Output of a DFT surrogate for possibly hypothetical materials.

## Mg2SiGeP4 (No. 82), germanium-on-silicon antisite, growth conditions giving the lowest defect formation energy
ML-r2SCAN with HSE06 band edges results
remark: further charges may be stable
formation energy E_f of the defect with charge +2 for a Fermi level at the top of the valence band: 0.82 eV

## Ag47InS24 (No. 38), silver-on-sulfur antisite, growth conditions giving the lowest defect formation energy
ML-r2SCAN+rVV10 with HSE06 band edges results
remark: further charges may be stable
formation energy E_f of the defect with charge +2 for a Fermi level at the top of the valence band: 0.66 eV

## BaO (P63/mmc), C on O's site, in the growth that favours it most
ML-r2SCAN with HSE06 band edges results
remark: further charges may be stable
formation energy E_f of the defect with charge +2 for a Fermi level at the top of the valence band: -0.62 eV

## MgGeN2 (Pna21), Mn on Mg's site, in the growth that favours it most
ML-r2SCAN with HSE06 band edges results
remark: further charges may be stable
formation energy E_f of the defect with charge +2 for a Fermi level at the top of the valence band: -1.47 eV

## BaSiSe2S (Pnma), S on Si's site, in the growth that favours it most
ML-r2SCAN with HSE06 band edges results
remark: further charges may be stable
formation energy E_f of the defect with charge +2 for a Fermi level at the top of the valence band: 0.65 eV

## SrIn2Se4 (No. 70), selenium-on-indium antisite, growth conditions giving the lowest defect formation energy
ML-r2SCAN with HSE06 band edges results
remark: further charges may be stable
formation energy E_f of the defect with charge +2 for a Fermi level at the top of the valence band: 0.28 eV

## ZnAl2S4 (No. 164), sulfur-on-aluminum antisite, growth conditions giving the lowest defect formation energy
ML-r2SCAN with HSE06 band edges results
remark: further charges may be stable
formation energy E_f of the defect with charge +2 for a Fermi level at the top of the valence band: 1.37 eV

## Cu2CdSiSe2O2 (No. 5), missing silicon atom, growth conditions giving the lowest defect formation energy
ML-r2SCAN with HSE06 band edges results
remark: further charges may be stable
formation energy E_f of the defect with charge +2 for a Fermi level at the top of the valence band: 3.78 eV

## wurtz-stannite Cu2CdSnS4, tin-on-copper antisite, growth conditions giving the lowest defect formation energy
ML-r2SCAN with HSE06 band edges results
remark: further charges may be stable
formation energy E_f of the defect with charge +2 for a Fermi level at the top of the valence band: 0.99 eV

## Hg7Se7S (No. 1), missing selenium atom, growth conditions giving the lowest defect formation energy
ML-r2SCAN+rVV10 with HSE06 band edges results
remark: further charges may be stable
formation energy E_f of the defect with charge +2 for a Fermi level at the top of the valence band: -0.33 eV

## CaSnO3 (I41/a), interstitial O, in the growth that favours it most
ML-r2SCAN with HSE06 band edges results
remark: further charges may be stable
formation energy E_f of the defect with charge +2 for a Fermi level at the top of the valence band: 1.00 eV

## Li4WO5 (No. 2), carbon on the oxygen site, growth conditions giving the lowest defect formation energy
ML-r2SCAN with HSE06 band edges results
remark: further charges may be stable
formation energy E_f of the defect with charge +2 for a Fermi level at the top of the valence band: -1.47 eV

## CaIn2S4 (No. 66), copper on the indium site, growth conditions giving the lowest defect formation energy
ML-r2SCAN with HSE06 band edges results
remark: further charges may be stable
formation energy E_f of the defect with charge +2 for a Fermi level at the top of the valence band: 0.56 eV

## BaGa2O4 (No. 25), barium-on-gallium antisite, growth conditions giving the lowest defect formation energy
ML-r2SCAN with HSE06 band edges results
remark: further charges may be stable
formation energy E_f of the defect with charge +2 for a Fermi level at the top of the valence band: 1.56 eV

## Ca2Si (Pnma), Pd on Ca's site, in the growth that favours it most
ML-r2SCAN with HSE06 band edges results
remark: further charges may be stable
formation energy E_f of the defect with charge +2 for a Fermi level at the top of the valence band: 2.17 eV

## Mo2O4(P2O7) (No. 62), iron on the molybdenum site, growth conditions giving the lowest defect formation energy
ML-r2SCAN with HSE06 band edges results
remark: further charges may be stable
formation energy E_f of the defect with charge +2 for a Fermi level at the top of the valence band: 1.60 eV

## Sc4In2O9 (No. 165), carbon on the oxygen site, growth conditions giving the lowest defect formation energy
ML-r2SCAN with HSE06 band edges results
remark: further charges may be stable
formation energy E_f of the defect with charge +2 for a Fermi level at the top of the valence band: -0.19 eV

## ScGa3N4 (No. 8), carbon on the nitrogen site, growth conditions giving the lowest defect formation energy
ML-r2SCAN with HSE06 band edges results
remark: further charges may be stable
formation energy E_f of the defect with charge +2 for a Fermi level at the top of the valence band: 0.99 eV

## InAlN2 (No. 122), missing nitrogen atom, growth conditions giving the lowest defect formation energy
ML-r2SCAN with HSE06 band edges results
remark: further charges may be stable
formation energy E_f of the defect with charge +2 for a Fermi level at the top of the valence band: -0.39 eV

## Ga3InN4 (No. 8), missing nitrogen atom, growth conditions giving the lowest defect formation energy
ML-r2SCAN with HSE06 band edges results
remark: further charges may be stable
formation energy E_f of the defect with charge +2 for a Fermi level at the top of the valence band: -0.53 eV

## RbLuCdTe3 (Cmcm), Cd vacancy, in the growth that favours it most
ML-r2SCAN+rVV10 with HSE06 band edges results
remark: further charges may be stable
formation energy E_f of the defect with charge +2 for a Fermi level at the top of the valence band: 1.56 eV

## Ba2SiTe2Se2 (No. 11), missing silicon atom, growth conditions giving the lowest defect formation energy
ML-r2SCAN+rVV10 with HSE06 band edges results
remark: further charges may be stable
formation energy E_f of the defect with charge +2 for a Fermi level at the top of the valence band: 0.84 eV

## CaZnGe2O6 (C2/c), Ce on Ge's site, in the growth that favours it most
ML-r2SCAN with HSE06 band edges results
remark: further charges may be stable
formation energy E_f of the defect with charge +2 for a Fermi level at the top of the valence band: 0.96 eV

## AcGaO3 (No. 62), nitrogen on the oxygen site, growth conditions giving the lowest defect formation energy
ML-r2SCAN with HSE06 band edges results
remark: further charges may be stable
formation energy E_f of the defect with charge +2 for a Fermi level at the top of the valence band: -0.09 eV

## La3CuAsSe7 (No. 173), missing arsenic atom, growth conditions giving the lowest defect formation energy
ML-r2SCAN+rVV10 with HSE06 band edges results
remark: further charges may be stable
formation energy E_f of the defect with charge +2 for a Fermi level at the top of the valence band: 0.99 eV

## Sc4SeS5 (C2/m), Se vacancy, in the growth that favours it most
ML-r2SCAN+rVV10 with HSE06 band edges results
remark: further charges may be stable
formation energy E_f of the defect with charge +2 for a Fermi level at the top of the valence band: 0.15 eV

## LaGaGeS4 (P21), Ge vacancy, in the growth that favours it most
ML-r2SCAN+rVV10 with HSE06 band edges results
remark: further charges may be stable
formation energy E_f of the defect with charge +2 for a Fermi level at the top of the valence band: 1.07 eV

## Sr2InNbO6 (C2/m), Ti on Nb's site, in the growth that favours it most
ML-r2SCAN with HSE06 band edges results
remark: further charges may be stable
formation energy E_f of the defect with charge +2 for a Fermi level at the top of the valence band: -0.79 eV

## SrMgAsF (No. 129), fluorine-on-arsenic antisite, growth conditions giving the lowest defect formation energy
ML-r2SCAN with HSE06 band edges results
remark: further charges may be stable
formation energy E_f of the defect with charge +2 for a Fermi level at the top of the valence band: -0.76 eV

## Bi2Se2S (R3m), N on Bi's site, in the growth that favours it most
ML-r2SCAN+rVV10 with HSE06 band edges results
remark: further charges may be stable
formation energy E_f of the defect with charge +2 for a Fermi level at the top of the valence band: 2.81 eV

## Ag2InYTe4 (No. 82), missing tellurium atom, growth conditions giving the lowest defect formation energy
ML-r2SCAN+rVV10 with HSE06 band edges results
remark: further charges may be stable
formation energy E_f of the defect with charge +2 for a Fermi level at the top of the valence band: 1.36 eV

## RaHf(BO3)2 (R-3c), Hf on Ra's site, in the growth that favours it most
ML-r2SCAN with HSE06 band edges results
remark: further charges may be stable
formation energy E_f of the defect with charge +2 for a Fermi level at the top of the valence band: -3.78 eV